SrAg2(SeO3)2 [C2/m]
functional: ML-r2SCAN
gap slope with pressure: 23 meV/GPa

MoS3 [Pc, #7]
functional: ML-r2SCAN
gap slope with pressure: -78 meV/GPa

K6ZnF8 [R-3]
functional: ML-r2SCAN
gap slope with pressure: 97 meV/GPa

K4O4Th [C2/m, #12]
functional: ML-r2SCAN+rVV10
gap slope with pressure: 57 meV/GPa

F6FrTiV [P2_1, #4]
functional: ML-r2SCAN+U
gap slope with pressure: -2 meV/GPa

CaSSeSr [P1, #1]
functional: ML-r2SCAN+rVV10
gap slope with pressure: -47 meV/GPa

KLaS6Si2 [C2/m, #12]
functional: ML-r2SCAN
gap slope with pressure: -31 meV/GPa

F4H2Ni3O2 [P2_1/c, #14]
functional: ML-r2SCAN
gap slope with pressure: 4 meV/GPa